Q: What does ML-r²SCAN with hybrid band edges give for a-Ta<sub>0.8</sub>Mg<sub>0.2</sub>O<sub>2.2</sub> deposited on GaN (remark: a learned potential made the glass; this method failed a lab check)?
A: The electron barrier is 1.45 eV.

Q: What does ML-r²SCAN+rVV10 with HSE06 band edges give for cubic ZnS(110) deposited on tetragonal AgTcO<sub>4</sub>(001)?
A: The valence offset (film less substrate) is 1.26 eV.

Q: What does ML-r²SCAN with HSE06 band edges give for the point defect S<sub>P</sub> in Ca<sub>3</sub>Ge<sub>2</sub>P<sub>4</sub> (No. 14) (remark: further charges may be stable)?
A: The transition level above valence band (0/-1) is 1.33 eV.

Task: estimate the ML-r²SCAN+rVV10 result for a-Si–B–O–N (33.9 at.% Si, 4.2 at.% B, 37.8 at.% O and 24.2 at.% N) (remark: a learned potential made the glass).
Answer: density 2.52 g/cm³

Task: estimate the ML-DFT-HSE06 result for Ca<sub>4</sub>PrMn<sub>2</sub>NO<sub>11</sub> (No. 62) (remark: 4f levels left out).
Answer: predicted band gap 2.08 eV

Q: What does ML-DFT-r2SCAN give for Sc<sub>3</sub>Ti<sub>18</sub>In<sub>3</sub>Te<sub>4</sub> (No. 1)?
A: The shear modulus is 48.7 GPa.

Q: What does ML-r²SCAN+rVV10 give for Y6SbSe5 (C2/m)?
A: The formation energy is -1.94 eV per atom.

Q: What does ML-DFT-r2SCAN give for Sc<sub>3</sub>WRe<sub>5</sub> (No. 193)?
A: The plasma frequency is 3.35 eV.

Q: What does ML-DFT-r2SCAN give for a (110)-oriented Ga<sub>2</sub>GeTe surface (No. 122)?
A: The adsorption energy of HCOO by r2SCAN is -1.37 eV.

Q: What does an ML model of a learned potential give for a-Al–Si–Y–O (14.6 at.% Al, 12.7 at.% Si, 10.1 at.% Y and 62.5 at.% O)?
A: The density is 3.36 g/cm³.

Q: What does ML-HSE06 + spin-orbit coupling give for Si0.28125Ge0.71875/Ge on GaAs0.6875P0.3125(110) (remark: this method failed a lab check)?
A: The electron barrier from the first layer into the second is -0.01 eV.

Q: What does ML-DFT-r2SCAN give for Sc<sub>4</sub>AuS<sub>2</sub> (No. 63)?
A: The plasma frequency is 2.57 eV.

Q: What does ML-DFT-PBEsol give for a (201)-oriented Ti<sub>6</sub>GeSb surface (No. 200)?
A: The surface energy is 1.92 J/m².

Q: What does ML-DFT-r2SCAN give for a (010)-oriented Mg<sub>14</sub>VSn surface (No. 38)?
A: The surface energy is 0.71 J/m².

Q: What does ML-PBEsol+U give for Tb<sub>4</sub>TiRu<sub>4</sub>O<sub>17</sub> (No. 8) (remark: without LO-TO splitting)?
A: The highest zone-center phonon is 759 cm⁻¹.

Task: estimate the ML-r²SCAN+rVV10 with HSE06 band edges result for a tetragonal TiSb<sub>2</sub>(112)/cubic ZnS(110) Schottky contact (remark: this method failed a lab check).
Answer: electron barrier 1.43 eV